Surrogate-model predictions

Fm-3m Au(110) on Pm-3m MgAg(110) | ML-predicted r2SCAN+rVV10 | interface separation energy: 2.61 J/m²
Hf$_5$Te$_4$(110) [I4/m] on TaO$_2$(101) [P4$_2$/mnm] | ML-predicted r2SCAN+rVV10 | interface separation energy: 1.24 J/m²
SiO$_2$(110) [I$\bar{4}$2d] on BeS(110) [F$\bar{4}$3m] | ML-predicted r2SCAN+rVV10 | interface separation energy: 1.31 J/m²
SrRuO$_3$(010) [Pnma] on SnF$_4$(001) [I4/mmm] | ML-predicted r2SCAN+rVV10 (remark: this method failed a lab check: work of separation) | interface separation energy: 1.25 J/m²
C2/c GdNbO4(110) on Fd-3m Si(111) | ML-predicted r2SCAN+rVV10 | interface separation energy: 1.6 J/m²
Fm-3m Co2MnAl(100) on Pm-3m HoMg(100) | ML-predicted r2SCAN+rVV10 | interface separation energy: 3.34 J/m²
P63/mmc Nb4AlC3(0001) on R-3m KLaTe2(0001) | ML-predicted r2SCAN+rVV10 (remark: this method failed a lab check: work of separation) | interface separation energy: 0.26 J/m²
Mo(110) on ThO2(110) (fluorite structure) | ML-predicted r2SCAN+rVV10 (remark: this method failed a lab check: a work of adhesion's change between two substrates) | work of interfacial separation per unit area: 1.36 J/m²
PrPt$_2$(100) [Fd$\bar{3}$m] on IrGe(011) [Pnma] | ML-predicted r2SCAN+rVV10 | interface separation energy: 3.17 J/m²
Tc(10$\bar{1}$0) [P6$_3$/mmc] on RbHoSe$_2$(10$\bar{1}$4) [R$\bar{3}$m] | ML-predicted r2SCAN+rVV10 (remark: this method failed a lab check: work of separation) | interface separation energy: 1.48 J/m²
YIr$_2$(100) [Fd$\bar{3}$m] on YCo$_5$(10$\bar{1}$0) [P6/mmm] | ML-predicted r2SCAN+rVV10 | interface separation energy: 4.02 J/m²
Pnma Ru2Si(100) on P6/mmm VB2(10-12) | ML-predicted r2SCAN+rVV10 | interface separation energy: 5.09 J/m²
LiPd(0001) [P$\bar{6}$m2] on CuAl(10$\bar{1}$) [C2/m] | ML-predicted r2SCAN+rVV10 | interface separation energy: 3.2 J/m²
Cu$_3$Au(111)/orthorhombic perovskite-type NaTaO$_3$(001) | ML-predicted r2SCAN+rVV10 (remark: this method failed a lab check: a work of adhesion's change between two substrates) | work of interfacial separation per unit area: 0.77 J/m²
HfB$_2$(0001) [P6/mmm] on Mo$_5$Si$_3$(101) [I4/mcm] | ML-predicted r2SCAN+rVV10 | interface separation energy: 4.93 J/m²
MoSi$_2$(101) [I4/mmm] on CrSi$_2$(10$\bar{1}$0) [P6$_2$22] | ML-predicted r2SCAN+rVV10 (remark: this method failed a lab check: work of separation) | interface separation energy: 3.52 J/m²
R32 Ni3Se2(01-12) on Fm-3m Rb2SnCl6(110) | ML-predicted r2SCAN+rVV10 (remark: this method failed a lab check: work of separation) | interface separation energy: 0.18 J/m²
YH$_2$(111) [Fm$\bar{3}$m] on InVO$_4$(010) [Cmcm] | ML-predicted r2SCAN+rVV10 (remark: this method failed a lab check: work of separation) | interface separation energy: 2.04 J/m²
Ca(111)/TaN(110) (rock salt type) | ML-predicted r2SCAN+rVV10 (remark: this method has passed no lab check, and failed one on pairs that react) | work of interfacial separation per unit area: 3.06 J/m²
Ti(0001) [P6$_3$/mmc] on Ca$_2$V$_2$O$_7$(001) [P$\bar{1}$] | ML-predicted r2SCAN+rVV10 (remark: this method failed a lab check: work of separation) | interface separation energy: 3.2 J/m²
ScSb(100) [Fm$\bar{3}$m] on GeTe(100) [Fm$\bar{3}$m] | ML-predicted r2SCAN+rVV10 (remark: this method failed a lab check: work of separation) | interface separation energy: 1.16 J/m²
CuInSe$_2$(101) [I$\bar{4}$2d] on ScNiBi(110) [F$\bar{4}$3m] | ML-predicted r2SCAN+rVV10 | interface separation energy: 1.39 J/m²
Fm-3m PtIn2(111) on P63/mmc Na3Sb(0001) | ML-predicted r2SCAN+rVV10 (remark: this method failed a lab check: work of separation) | interface separation energy: 0.81 J/m²
Os(0001) [P6$_3$/mmc] on MnAs(10$\bar{1}$0) [P6$_3$/mmc] | ML-predicted r2SCAN+rVV10 | interface separation energy: 2.99 J/m²
Ti$_3$Al(0001) [P6$_3$/mmc] on SnS$_2$(0001) [P$\bar{3}$m1] | ML-predicted r2SCAN+rVV10 (remark: this method failed a lab check: work of separation) | interface separation energy: 3.21 J/m²
CoAl(110) [Pm$\bar{3}$m] on ZrNi$_3$(10$\bar{1}$0) [P6$_3$/mmc] | ML-predicted r2SCAN+rVV10 | interface separation energy: 4.13 J/m²
P42/mnm SnO2(110) on R-3m RbHoS2(11-20) | ML-predicted r2SCAN+rVV10 | interface separation energy: 0.97 J/m²
Nb$_5$Se$_4$(100) [I4/m] on GaGeTe(0001) [R$\bar{3}$m] | ML-predicted r2SCAN+rVV10 (remark: this method failed a lab check: work of separation) | interface separation energy: 0.19 J/m²
Pt$_2$Ge$_3$(001) [Pnma] on Ag$_2$BaSnS$_4$(010) [I222] | ML-predicted r2SCAN+rVV10 (remark: this method failed a lab check: work of separation) | interface separation energy: 0.96 J/m²
TiH$_2$(101) [I4/mmm] on BeTe(110) [F$\bar{4}$3m] | ML-predicted r2SCAN+rVV10 (remark: this method failed a lab check: work of separation) | interface separation energy: 0.54 J/m²
P6/mmm SrAg5(10-10) on P63/mmc MoTe2(0001) | ML-predicted r2SCAN+rVV10 (remark: this method failed a lab check: work of separation) | interface separation energy: 0.89 J/m²
Cu(001)/Co2Si-type Ni$_2$Si(210) | ML-predicted r2SCAN+rVV10 (remark: this method has passed no lab check, and failed one on pairs that react) | work of interfacial separation per unit area: 3.36 J/m²